In place of calculations or measurements, all entries below give a machine-learned model's estimate of what the named method would yield. Some random noise has been added.

Estimated r2SCAN | C40-type TaSi2(10-11) coated with Ce(001), with 9.0e14 F atoms per square centimetre at the boundary (remark: not checked against measurements) | relaxed adhesion energy (work per area to split the interface, minimized over which surface keeps the impurity) | 2.22 J/m2
Within the estimated r2SCAN approximation, the solute segregation energy (energy with the dopant at its preferred interface site less that with it in the semiconductor) for one Ga atom in place of a host Si atom located at the Si(001)/Co boundary (remark: an idealized interface) takes the value -1.0 eV.
Property: binding energy (positive if they attract) (between neutral defects); system: a vacancy of O next to interstitial Fe in rutile TiO2 (P42/mnm); estimated HSE06 value: about -0.02 eV.
Turning to As_{S}-Cl_{i} in zinc blende ZnS, the estimated HSE06 complex binding energy (neutral defects, positive means attraction) amounts to about 2.2 eV.
The table lists the estimated HSE06 interstitial binding energy (relative to the existing neutral cluster and a distant neutral interstitial, positive if bound) for the complex formed when a single Cl interstitial joins the Sb2V cluster in diamond-cubic Ge (Fd-3m) as 2.6 eV.
